About these data: all values are estimated by a machine-learned model of the named method and are neither calculated nor measured. Some random noise has been added.

Method: ML-predicted r2SCAN; property: bulk-to-interface segregation energy; structure: a single Mg atom replacing Si at the interface of SiGe(001) with an overlayer of Sb (remark: an idealized interface); value: -2.4 eV.
Estimated segregation energy (dopant energy at the best interface site minus that inside the semiconductor) for a substitutional Se atom at the interface that Si(110) forms with V3Ge (remark: an idealized interface) (ML-predicted r2SCAN): about -2.27 eV.
The ML-predicted r2SCAN value of the minimum segregation energy (interface minus semiconductor interior, at the most favourable site) for one Co atom in an interstitial position at the boundary between SiGe(110) and a film of Ti (hcp) (remark: an idealized interface) is -2.5 eV.
According to ML-predicted r2SCAN, the segregation energy (minimum dopant energy over interface sites minus its energy within the semiconductor) for the Fe interstitial at the interface of Si(001) with an overlayer of TiSb (remark: an idealized interface) equals about -2.4 eV.
Method: ML-predicted r2SCAN; property: interface segregation energy; structure: Ge at a site normally held by Si where NbPt2 meets Si(111) (remark: an idealized interface); value: about 0.5 eV.
The ML-predicted r2SCAN number for the segregation energy of the S interstitial at the interface of Si(001) with an overlayer of amorphous Zr0.7La0.3O1.85 (remark: an idealized interface; a learned potential made the glass) is -2.0 eV.
The ML-predicted r2SCAN number for the segregation energy (minimum dopant energy over interface sites minus its energy within the semiconductor) of the Na interstitial sitting between the amorphous Si0.9Ge0.1O2 film and the Si(001) surface (remark: an idealized interface; a learned potential made the glass) is -4.7 eV.
Note on an interface between amorphous In0.8Nb0.2O1.7 and Si(001) containing Se on the Si sublattice (remark: an idealized interface; a learned potential made the glass): best-site segregation energy (interface minus semiconductor interior) with ML-predicted r2SCAN is -1.6 eV.
If ML-predicted r2SCAN is used for an interstitial Ti atom at the boundary between SiGe(001) and a film of ZrGe2 (remark: an idealized interface), the resulting best-site segregation energy (interface minus semiconductor interior) is -2.1 eV.
The interface segregation energy (referenced to the dopant inside the semiconductor, negative if the best interface site attracts it) that ML-predicted r2SCAN assigns to S substituting for Si in the interfacial region of NbCr2 (relaxed from COD 1524739)/Si(111) (remark: an idealized interface) is -2.3 eV.
In this work, the bulk-to-interface segregation energy for ZrVSi on Si(001) with Ni at an interstitial site at the interface (remark: an idealized interface) at the ML-predicted r2SCAN level is -1.6 eV.
For a system consisting of B on the Si sublattice at the plane of contact between Pb and Si(001) (remark: an idealized interface), the ML-predicted r2SCAN interface segregation energy (lowest-energy interface site minus semiconductor bulk site) is -0.1 eV.
The value we adopt for the ML-predicted r2SCAN best-site segregation energy of a single Ru interstitial at the interface of Si(111) with an overlayer of Sc5Si3 (Mn5Si3 type) (remark: an idealized interface) is -3.1 eV.
